README: all listed values are machine-learned estimates of what the stated method would give and should not be cited as calculations or measurements. Some random noise has been added.

In the case of the Li_Zn–Ag_Zn complex in ZnO (zinc oxide), the binding energy (positive if they attract) (between neutral defects) from estimated hybrid DFT (HSE06) is 0.4 eV.
Within the estimated hybrid DFT (HSE06) approximation, the binding energy (positive if they attract) (between neutral defects) for Se on O's site next to interstitial Ta in InGaZnO4 (P2/m, an ordered alloy) takes the value 0.1 eV.
With the estimated hybrid DFT (HSE06) functional, the binding energy E_b (energy released on pairing) for neutral pair from neutral constituents for Br on As's site next to interstitial Ta in zinc-blende GaAs (F-43m) works out to 0.7 eV.
At the estimated hybrid DFT (HSE06) level, the E$_{b}$ (neutral defects, positive means attraction) for Ag on Hf's site next to interstitial Mn in HfSiO4 (I41/amd) is about 6.8 eV.
Note that the estimated hybrid DFT (HSE06) binding energy (positive if they attract) (between neutral defects) for a complex of niobium replacing titanium and hydrogen replacing oxygen in rutile titanium dioxide (P4$_2$/mnm) is 1.2 eV.
Note that the estimated hybrid DFT (HSE06) pairing energy (energy released on pairing) for neutral defects for substitutional Pt on the Si site paired with a C interstitial defect in quartz (SiO2) (P3_221) is about 4.3 eV.
